Estimates for ideal, clean interfaces

| Formula | Method | Work of separation [J/m²] |
|---|---|---|
| Si (111) [Fd-3m]/CaWO4 (101) [I41/a] | ML-estimated r²SCAN+rVV10 | 0.97 |
| MgSe (100) [Fm-3m]/SnF3 (100) [Fm-3m] | ML-estimated r²SCAN+rVV10 | 0.53 |
| Cmcm ScSi(010) on Pm-3m LaZn(100) | ML-estimated r²SCAN+rVV10 | 2.08 |
| TaIr3 (111) [Pm-3m]/SrAg5 (0001) [P6/mmm] | ML-estimated r²SCAN+rVV10 | 3.15 |